Rough figures, taken from calculations and perturbed at random

compound; system; functional; remark; result
4H-carborundum; P-C pair (P_C–C_i); approximate HSE06; P_C–C_i(0) is lower with its parts further apart; charge-state transition level (+1/0) referenced to the VBM 2.43 eV
bulk 2H-moly disulfide; interstitial Cl diffusion, q=-1; approximate r2SCAN; r2SCAN's barrier changed by -0.26 eV from the smaller supercell to the larger, so it may not be converged in the cell's size; migration barrier within the (0 0 1) plane 0.84 eV
ZnTe (zinc telluride); vacancy-mediated Ca diffusion on the Zn sublattice, q=-2; approximate r2SCAN; -; energy barrier for three-dimensional migration 1.53 eV
GaN (gallium mononitride); Al-C pair (AlGa–CGa); approximate HSE06; -; Eb (neutral defects, > 0 is attractive) 0.03 eV